Within ML-r2SCAN, In₃Tl₄Ge₂ in P6̄2m is found to have an elastic constant (C13) of 32 GPa. AuCrTe₄ in P31m was studied in ML-r2SCAN, where its elastic constant (C13) equals 20 GPa. MnNbSi₃ in P6₃/mmc was studied in ML-r2SCAN, where its elastic constant (C13) equals 78 GPa. Within ML-r2SCAN, Mg₇ScFePt₃ in P4/mmm is found to have an elastic constant (C13) of 64 GPa. Within ML-r2SCAN, ZnTi2Fe8Ga in R3m is found to have an elastic constant (C13) of 73 GPa. Nb₆CoNi in I4/mmm was studied in ML-r2SCAN, where its elastic constant (C13) equals 138 GPa. ordered Ba₀.₅Ca₀.₅Y₂ in P4/mmm was studied in ML-r2SCAN, where its elastic constant (C13) equals 19 GPa. NbMo8 in I4/mmm was studied in ML-r2SCAN, where its elastic constant (C13) equals 162 GPa. Within ML-r2SCAN, MoRe4C3 in P-6m2 is found to have an elastic constant (C13) of 187 GPa. Hf₆Mg₂Ti₄Ga₆Ge₃Rh in P6̄2m was studied in ML-r2SCAN, where its elastic constant (C13) equals 82 GPa. Within ML-r²SCAN+rVV10, HfGe₂TeS₅ in C2/m is found to have an elastic constant (C13) of 10 GPa. NCoPd₂ in P4/mmm was studied in ML-r2SCAN, where its elastic constant (C13) equals 138 GPa.